Rough figures, taken from calculations and perturbed at random.

Approximate r2SCAN+rVV10 predicts the separation work for an orthorhombic Pd2B(110)/tetragonal InGaP2(100) [zincblende (110)] stack (remark: this method failed a lab check: work of separation) to be 1.47 J/m2.
According to approximate HSE06, the pair binding energy (positive means attraction) for neutral defects for the v_N-Mg_B complex in c-BN (remark: v_N can rearrange into a lower defect) equals about 6.90 eV.
For ruthenium containing dissolved yttrium at 700 kelvin, the lowest site segregation energy ΔE_seg expected from approximate r2SCAN is about -1.79 eV.
This section concerns the H_i-Zn_Ga complex in cubic GaP, whose pair binding energy (positive means attraction) for neutral defects in approximate HSE06 is 1.90 eV.
When B-doped a-Hf0.50Si0.50/Si contact sample 3 (dopant on Si site 2, layer 1, coordination: 3 Hf + 3 Si) is treated with approximate HSE06 (Ansatz, unrelaxed, spin orbit: False), the ΔSBH for electrons is 0.19 eV.
Approximate HSE06 pair binding energy (positive means attraction) for neutral defects for the N_O-In_Sn complex in rutile SnO2: 0.7 eV.
Checked the approximate r2SCAN (Ansatz, unrelaxed, spin orbit: False) ΔSBH for electrons for B for Si in the film (site 1, with 3 Hf and 3 Si as neighbours) at a contact of amorphous Hf0.50Si0.50 on Si, sample 4 and got 0.14 eV.
Method: approximate HSE06; property: [0 1 0] migration barrier; structure: Si migration by the vacancy mechanism in Al2O3 (C2/m, θ-phase, on Al's site, paired with a vacancy of Al, charge -2); value: about 3.10 eV.
Here the pair binding energy (positive means attraction) for neutral defects for a vacancy of B next to interstitial H in h-BN (P63/mmc) (remark: v_B can rearrange into a lower defect) is given by approximate HSE06 as about 5.3 eV.
The short answer is that the approximate r2SCAN (0/-1) defect level above the top of the valence band for Au on Si's site next to interstitial Li in diamond cubic Si (Fd-3m) is about 0.64 eV.
For migration of the Au_Ag–v_Ag pair in fcc Ag, the highest saddle-point energy for solute jumps at the approximate r2SCAN level of theory is about 0.17 eV.
If approximate r2SCAN is used for diffusion of interstitial calcium in ordered crystalline ZnGaInO4 (2+ charge state), the resulting 3D migration energy E_m (upper bound) is 2.11 eV.
Entry for NbPd3 on diamond(110) (remark: this method failed its lab check): approximate r2SCAN with HSE06 band edges E_F − E_v at the interface = about 1.48 eV.
For the v_O-N_O complex in rhombohedral AlLaO3, the approximate PBE0 (+2/+1) defect level above the top of the valence band is 2.8 eV.
Based on approximate HSE06, the pair binding energy (positive means attraction) for neutral defects for In on Ga's site next to a vacancy of Ga in wurtzite GaN (P63mc) (remark: In_Ga–v_Ga can rearrange into a lower defect) is estimated at about -0.70 eV.
Modelling a cubic HfRu(110) contact to orthorhombic YBO3(100) (remark: this method failed a lab check: a barrier's change between two metals on one substrate) with approximate r2SCAN+rVV10 with HSE06 band edges, one finds that the E_c − E_F at the interface is about 1.9 eV.
The entry for the interface of Si0.5Ge0.5 on Si(110) (remark: the alloy is an ordered stand-in) records the approximate HSE06 conduction band offset ΔE_c (positive if lower in Si) as about 0.04 eV.
